These calculated values have been blurred a little, so none is exact

crystal  symmetry  system  method  remark  result
ordered Hf<sub>0.5</sub>Zr<sub>0.5</sub>O<sub>2</sub>  Pc, #7  lanthanum-aluminum pair (La<sub>Hf</sub>–Al<sub>Hf</sub>), ordered alloy structure  approximate HSE06  the host may rearrange around Al_Hf–La_Hf(0)  transition level above valence band (0/-2) 1.35 eV
alpha-Al<sub>2</sub>O<sub>3</sub>  R-3c, #167  hydrogen-carbon pair (H<sub>i</sub>–C<sub>O</sub>)  approximate HSE06  -  transition level above valence band (+3/+1) 2.33 eV